All results below come from a machine-learned surrogate that estimates what the named method would give; none is a calculation or measurement. Some random noise has been added.

Estimated r2SCAN puts the segregation energy (negative when the best interface site is more stable than a site inside the semiconductor) for the NiGa/Si(001) interface with one As atom in place of a host Si atom (remark: an idealized interface) at -0.68 eV.
Question: For substitutional Al at the Ge(111) face beneath a layer of Mo2B (remark: an idealized interface), what is the segregation energy (negative when the best interface site is more stable than a site inside the semiconductor) in estimated r2SCAN? Answer: -0.90 eV.
The estimated r2SCAN functional places the segregation energy for vanadium at an interstitial site in the interfacial region of YRh/Si(111) (remark: an idealized interface) at -2.1 eV.
As for interstitial Fe at the Sc3Si5/Si(001) interface (remark: an idealized interface), the segregation energy (minimum dopant energy over interface sites minus its energy within the semiconductor) with estimated r2SCAN comes out at -2.18 eV.
Q: What is the estimated r2SCAN segregation energy per dopant atom for a single Zr interstitial placed at the ZrGa (relaxed from COD 1522708)-on-Si(110) interface (remark: an idealized interface)? A: about -2.1 eV.
The predicted interface segregation energy for a single O interstitial at the plane of contact between Cu and Si(001) (remark: an idealized interface), using estimated r2SCAN, is -0.3 eV.
If you need the dopant segregation energy (positive if the dopant prefers the semiconductor interior to every interface site) for Se on a host lattice site at the interface of Hf3Ge2 on Ge(110) (remark: an idealized interface), estimated r2SCAN gives -2.2 eV.
For P on a host lattice site at an interface site in the Ir2Si (Co2Si type)/Si(110) stack (remark: an idealized interface), the estimated r2SCAN segregation energy (energy change on moving the dopant from inside the semiconductor to its most stable interface site) is -1.2 eV.
With estimated r2SCAN, the interface segregation energy (lowest-energy interface site minus semiconductor bulk site) for an interstitial N atom at the Ir2Si (Co2Si type)/SiGe(001) interface (remark: an idealized interface) is -2.0 eV.
With estimated r2SCAN, the interface segregation energy (lowest-energy interface site minus semiconductor bulk site) for Te on the Ge sublattice where Zr meets Ge(111) (remark: an idealized interface) is -2.6 eV.
In the estimated r2SCAN description of interstitial Zn at the interface between PtGe2 (CaCl2 type) and Ge(001) (remark: an idealized interface), the interface segregation energy (lowest-energy interface site minus semiconductor bulk site) is about -2.57 eV.
